Values estimated by a neural network.

crystal, space group, theory, result
YLuAl8GeO17, P1, ML-r2SCAN+rVV10, mean lattice thermal conductivity with one isotope of each element at 300 K by the Boltzmann equation in r2SCAN 6.1 W/(m K)
NbYO4, I41md, "ML-r2SCAN, with HSE06's ε∞", static dielectric constant 76